{"compound": "amorphous SiO2/HfO2 with an oxide layer of 75% W and 25% Na", "method": "ML-r2SCAN", "remark": "a learned potential made the glass; this method failed a lab check; the HfO2 is largely crystalline", "threshold shift [V]": -0.670}
{"compound": "amorphous SiO2/HfO2 with a mixed-oxide dipole layer (50% Mo, 50% Sn)", "method": "ML-r2SCAN", "remark": "a learned potential made the glass; this method failed a lab check; the HfO2 is largely crystalline", "threshold shift [V]": -0.174}
{"compound": "amorphous SiO2/HfO2 with an oxide layer of 50% Dy and 50% In, at 10.9×10¹⁴ cations/cm²", "method": "ML-r2SCAN", "remark": "a learned potential made the glass; this method failed a lab check; the HfO2 is largely crystalline", "threshold shift [V]": -0.249}
{"compound": "amorphous SiO2/HfO2 with a mixed-oxide dipole layer (75% Mo, 25% Lu)", "method": "ML-r2SCAN", "remark": "a learned potential made the glass; this method failed a lab check; the HfO2 is largely crystalline", "threshold shift [V]": -0.166}
{"compound": "amorphous SiO2/HfO2 with a mixed-oxide dipole layer (75% Ba, 25% Cs)", "method": "ML-r2SCAN", "remark": "a learned potential made the glass; this method failed a lab check; the HfO2 is largely crystalline", "threshold shift [V]": -1.566}
{"compound": "amorphous SiO2/HfO2 with an oxide layer of 75% Be and 25% Mo", "method": "ML-r2SCAN", "remark": "a learned potential made the glass; this method failed a lab check; the HfO2 is largely crystalline", "threshold shift [V]": 0.077}
{"compound": "amorphous SiO2/HfO2 with a mixed-oxide dipole layer (75% Ga, 25% Ag)", "method": "ML-r2SCAN", "remark": "a learned potential made the glass; this method failed a lab check; the HfO2 is largely crystalline", "threshold shift [V]": -0.334}
{"compound": "amorphous SiO2/HfO2 with an oxide layer of 75% Ga and 25% Tl", "method": "ML-r2SCAN", "remark": "a learned potential made the glass; this method failed a lab check; the HfO2 is largely crystalline", "threshold shift [V]": -0.350}
{"compound": "amorphous SiO2/HfO2 with a mixed-oxide dipole layer (75% Po, 25% Ti)", "method": "ML-r2SCAN", "remark": "a learned potential made the glass; this method failed a lab check; the HfO2 is largely crystalline", "threshold shift [V]": -0.826}
{"compound": "amorphous SiO2/HfO2 with an oxide layer of 75% Al and 25% Ra", "method": "ML-r2SCAN", "remark": "a learned potential made the glass; this method failed a lab check; the HfO2 is largely crystalline", "threshold shift [V]": -0.332}
{"compound": "amorphous SiO2/HfO2 with an oxide layer of 50% B and 50% Pb", "method": "ML-r2SCAN", "remark": "a learned potential made the glass; this method failed a lab check; the HfO2 is largely crystalline", "threshold shift [V]": -0.717}
{"compound": "amorphous SiO2/HfO2 with an oxide layer of 75% Na and 25% Be", "method": "ML-r2SCAN", "remark": "a learned potential made the glass; this method failed a lab check; the HfO2 is largely crystalline", "threshold shift [V]": -1.317}
{"compound": "amorphous SiO2/HfO2 with a mixed-oxide dipole layer (75% Tc, 25% Nd)", "method": "ML-r2SCAN", "remark": "a learned potential made the glass; this method failed a lab check; the HfO2 is largely crystalline", "threshold shift [V]": -0.317}
{"compound": "amorphous SiO2/HfO2 with a mixed-oxide dipole layer (50% Yb, 50% Sc)", "method": "ML-r2SCAN", "remark": "a learned potential made the glass; this method failed a lab check; the HfO2 is largely crystalline", "threshold shift [V]": -0.185}
{"compound": "amorphous SiO2/HfO2 with a mixed-oxide dipole layer (75% Y, 25% Sc)", "method": "ML-r2SCAN", "remark": "a learned potential made the glass; this method failed a lab check; the HfO2 is largely crystalline", "threshold shift [V]": -0.332}
{"compound": "amorphous SiO2/HfO2 with a mixed-oxide dipole layer (50% Tb, 50% Tm)", "method": "ML-r2SCAN", "remark": "a learned potential made the glass; this method failed a lab check; the HfO2 is largely crystalline", "threshold shift [V]": -0.329}
{"compound": "amorphous SiO2/HfO2 with an oxide layer of 50% P and 50% Zr, at 10.9×10¹⁴ cations/cm²", "method": "ML-r2SCAN", "remark": "a learned potential made the glass; this method failed a lab check; the HfO2 is largely crystalline", "threshold shift [V]": -0.293}
{"compound": "amorphous SiO2–HfO2 dielectric stack whose thorium oxide interlayer contains 10.9×10¹⁴ cations per square centimetre", "method": "ML-r2SCAN", "remark": "a learned potential made the glass; this method failed a lab check; the HfO2 is largely crystalline", "threshold shift [V]": -0.413}
{"compound": "amorphous SiO2/HfO2 with a mixed-oxide dipole layer (75% Te, 25% Mg)", "method": "ML-r2SCAN", "remark": "a learned potential made the glass; this method failed a lab check; the HfO2 is largely crystalline", "threshold shift [V]": -0.727}
{"compound": "amorphous SiO2–HfO2 dielectric stack whose boron oxide interlayer contains 3.6×10¹⁴ cations per square centimetre", "method": "ML-r2SCAN", "remark": "a learned potential made the glass; this method failed a lab check; the HfO2 is largely crystalline", "threshold shift [V]": -0.140}
{"compound": "amorphous SiO2/HfO2 with a mixed-oxide dipole layer (75% Ac, 25% Ca)", "method": "ML-r2SCAN", "remark": "a learned potential made the glass; this method failed a lab check; the HfO2 is largely crystalline", "threshold shift [V]": -0.688}
{"compound": "amorphous SiO2/HfO2 with a mixed-oxide dipole layer (75% B, 25% Pm)", "method": "ML-r2SCAN", "remark": "a learned potential made the glass; this method failed a lab check; the HfO2 is largely crystalline", "threshold shift [V]": -0.295}
{"compound": "amorphous SiO2/HfO2 with a mixed-oxide dipole layer (75% Be, 25% Ti)", "method": "ML-r2SCAN", "remark": "a learned potential made the glass; this method failed a lab check; the HfO2 is largely crystalline", "threshold shift [V]": 0.117}
{"compound": "amorphous SiO2/HfO2 with a mixed-oxide dipole layer (75% Be, 25% Lu)", "method": "ML-r2SCAN", "remark": "a learned potential made the glass; this method failed a lab check; the HfO2 is largely crystalline", "threshold shift [V]": -0.034}
{"compound": "amorphous SiO2/HfO2 with an oxide layer of 75% La and 25% Ra", "method": "ML-r2SCAN", "remark": "a learned potential made the glass; this method failed a lab check; the HfO2 is largely crystalline", "threshold shift [V]": -0.808}
{"compound": "amorphous SiO2/HfO2 interface with 3.6×10¹⁴ cations per cm² (50% Gd, 50% In) added as an oxide layer", "method": "ML-r2SCAN", "remark": "a learned potential made the glass; this method failed a lab check; the HfO2 is largely crystalline", "threshold shift [V]": -0.289}
{"compound": "amorphous SiO2/HfO2 with an oxide layer of 75% Nb and 25% W", "method": "ML-r2SCAN", "remark": "a learned potential made the glass; this method failed a lab check; the HfO2 is largely crystalline", "threshold shift [V]": -0.226}
{"compound": "amorphous SiO2/HfO2 with an oxide layer of 50% Al and 50% Ge", "method": "ML-r2SCAN", "remark": "a learned potential made the glass; this method failed a lab check; the HfO2 is largely crystalline", "threshold shift [V]": 0.121}
{"compound": "amorphous SiO2/HfO2 with an oxide layer of 75% Ca and 25% Ba", "method": "ML-r2SCAN", "remark": "a learned potential made the glass; this method failed a lab check; the HfO2 is largely crystalline", "threshold shift [V]": -1.045}
{"compound": "amorphous SiO2/HfO2 with an oxide layer of 75% Cs and 25% In", "method": "ML-r2SCAN", "remark": "a learned potential made the glass; this method failed a lab check; the HfO2 is largely crystalline", "threshold shift [V]": -1.819}
{"compound": "amorphous SiO2/HfO2 with a mixed-oxide dipole layer (50% Dy, 50% Tm)", "method": "ML-r2SCAN", "remark": "a learned potential made the glass; this method failed a lab check; the HfO2 is largely crystalline", "threshold shift [V]": -0.316}
{"compound": "amorphous SiO2/HfO2 with a mixed-oxide dipole layer (75% Ta, 25% Hg)", "method": "ML-r2SCAN", "remark": "a learned potential made the glass; this method failed a lab check; the HfO2 is largely crystalline", "threshold shift [V]": -0.520}